* tetragonal Y6Sc3Ge4B14Ru (space group #99): ML-r2SCAN shear modulus 110 GPa
* rhombohedral Ba5Lu3Te8 (space group #166): ML-r2SCAN shear modulus 23.7 GPa
* VTe3 (space group Im-3): ML-r2SCAN shear modulus 25.5 GPa
* orthorhombic Ag5ZrSi6 (space group #65): ML-r2SCAN shear modulus 35.4 GPa
* orthorhombic Sr4LiLu4Ag3Te12 (space group #63): ML-r2SCAN+rVV10 shear modulus 21.9 GPa
* CF3 (space group P213): ML-r2SCAN+rVV10 shear modulus 4.90 GPa
* Rb3GdMgHfO6 (space group C2): ML-r2SCAN shear modulus 51 GPa
* orthorhombic ScTe3In2 (space group #26): ML-r2SCAN shear modulus 12.5 GPa
* monoclinic Sr2Ag(GaO3)2 (space group #12): ML-r2SCAN shear modulus 38.3 GPa
* monoclinic Ag2ZnGeSeS3 (space group #8): ML-r2SCAN+rVV10 shear modulus 18.5 GPa
* orthorhombic TlTi4Te5 (space group #51): ML-r2SCAN+rVV10 shear modulus 30.7 GPa
* monoclinic Ba8Pd2Cu (space group #12): ML-r2SCAN+rVV10 shear modulus 5.6 GPa
* monoclinic Ta2Si2O8(SO4) (space group #9): ML-r2SCAN shear modulus 47.2 GPa
* Sc2InTiRu4 (space group Immm): ML-r2SCAN shear modulus 76 GPa
* Sr2Li3SiAg2Os (space group C2/m): ML-r2SCAN shear modulus 17.8 GPa
* orthorhombic TaV2CrZn2 (space group #65): ML-r2SCAN shear modulus 67 GPa
* cubic LaPt4Ag (space group #216): ML-r2SCAN shear modulus 66 GPa
* orthorhombic Na4SnCl6 (space group #63): ML-r2SCAN+rVV10 shear modulus 13.0 GPa
* tetragonal Ni9Be3Si4 (space group #123): ML-r2SCAN shear modulus 76 GPa
* cubic Mo8SeS7Cl8 (space group #216): ML-r2SCAN shear modulus 25.3 GPa
* orthorhombic ScNbCo2Bi2 (space group #31): ML-r2SCAN shear modulus 69 GPa
* cubic YTiAu2 (space group #225): ML-r2SCAN shear modulus 22.8 GPa
* monoclinic NiAu3Sb8 (space group #10): ML-r2SCAN+rVV10 shear modulus 32.5 GPa
* monoclinic Ni18Ge3Ir4Rh (space group #8): ML-r2SCAN shear modulus 95 GPa